Estimated by a model fitted to DFT

{"formula": "SiC", "sg": "P63mc", "case": "Co migration by the vacancy mechanism, 4H, on C's site, paired with a vacancy of C, charge +1", "xc": "surrogate hybrid DFT (HSE06)", "migration barrier [eV]": 4.99}
{"formula": "zinc-blende ZnTe", "sg": "#216", "case": "arsenic–vacancy pair moving on the zinc sublattice, q=-1", "xc": "surrogate DFT (r2SCAN)", "migration barrier [eV]": 1.8}
{"formula": "fluorite-type CaF₂", "sg": "#225", "case": "Hfᵢ diffusion, q=+1", "xc": "ML-estimated hybrid DFT (HSE06)", "migration barrier [eV]": 2.01}
{"formula": "zircon-type HfSiO₄", "sg": "#141", "case": "Wᵢ diffusion, q=0", "xc": "ML-hybrid DFT (HSE06)", "migration barrier [eV]": 1.05}
{"formula": "AlN", "sg": "P63mc", "case": "Sb migration by the interstitial mechanism, wurtzite, charge 0", "xc": "ML-estimated hybrid DFT (HSE06)", "migration barrier [eV]": 1.39}
{"formula": "rutile GeO₂", "sg": "#136", "case": "Bᵢ diffusion, q=-1", "xc": "surrogate DFT (r2SCAN)", "migration barrier [eV]": 1.68}
{"formula": "garnet Y₃Al₅O₁₂", "sg": "#230", "case": "Geᵢ diffusion, q=+2", "xc": "surrogate DFT (r2SCAN)", "migration barrier [eV]": 0.97}
{"formula": "zinc-blende BN", "sg": "#216", "case": "lanthanum–vacancy pair moving on the boron sublattice, q=-3", "xc": "ML-DFT (r2SCAN)", "migration barrier [eV]": 3.98}
{"formula": "ZrO2", "sg": "P42/nmc", "case": "Ge migration by the interstitial mechanism, tetragonal, charge 0", "xc": "ML-estimated DFT (r2SCAN)", "migration barrier [eV]": 1.27}
{"formula": "WC-type TaN", "sg": "#187", "case": "copper–vacancy pair moving on the nitrogen sublattice", "xc": "estimated DFT (r2SCAN)", "migration barrier [eV]": 4.69}
{"formula": "fcc Pt", "sg": "#225", "case": "Fᵢ diffusion", "xc": "estimated DFT (r2SCAN)", "migration barrier [eV]": 1}
{"formula": "zinc-blende InP", "sg": "#216", "case": "Hfᵢ diffusion, q=0", "xc": "ML-DFT (r2SCAN)", "migration barrier [eV]": 1.38}
{"formula": "orthorhombic NiSi", "sg": "#62", "case": "oxygen–vacancy pair moving on the nickel sublattice", "xc": "ML-predicted DFT (r2SCAN)", "migration barrier [eV]": 1.96}
{"formula": "zinc-blende BAs", "sg": "#216", "case": "Beᵢ diffusion, q=+2", "xc": "ML-estimated DFT (r2SCAN)", "migration barrier [eV]": 1.14}
{"formula": "BeO", "sg": "P63mc", "case": "Cr migration by the interstitial mechanism, wurtzite, charge +3", "xc": "ML-DFT (r2SCAN)", "migration barrier [eV]": 2.18}
{"formula": "rock-salt TiN", "sg": "#225", "case": "nickel–vacancy pair moving on the nitrogen sublattice", "xc": "ML-predicted DFT (r2SCAN)", "migration barrier [eV]": 3.37}
{"formula": "wurtzite ZnO", "sg": "#186", "case": "Inᵢ diffusion, q=+3", "xc": "ML-predicted DFT (r2SCAN)", "migration barrier [eV]": 1.09}
{"formula": "β-Si₃N₄", "sg": "#176", "case": "Sbᵢ diffusion, q=-1", "xc": "ML-predicted DFT (r2SCAN)", "migration barrier [eV]": 0.31}
{"formula": "zinc-blende ZnSe", "sg": "#216", "case": "Asᵢ diffusion, q=0", "xc": "ML-predicted hybrid DFT (HSE06)", "migration barrier [eV]": 0.58}
{"formula": "diamond-cubic C", "sg": "#227", "case": "Siᵢ diffusion, q=-1", "xc": "surrogate DFT (r2SCAN)", "migration barrier [eV]": 3.59}
{"formula": "Al2O3", "sg": "R-3c", "case": "Te migration by the interstitial mechanism, corundum, charge +6", "xc": "ML-predicted DFT (r2SCAN)", "migration barrier [eV]": 4.8}
{"formula": "bixbyite Sc₂O₃", "sg": "#206", "case": "interstitial vanadium diffusion, q=0", "xc": "ML-predicted DFT (r2SCAN)", "migration barrier [eV]": 1.74}
{"formula": "cuprite Cu₂O", "sg": "#224", "case": "Kᵢ diffusion, q=+1", "xc": "estimated hybrid DFT (HSE06)", "migration barrier [eV]": 0.24}
{"formula": "zinc-blende AlAs", "sg": "#216", "case": "lanthanum–vacancy pair moving on the aluminum sublattice, q=-3", "xc": "estimated DFT (r2SCAN)", "migration barrier [eV]": 2.44}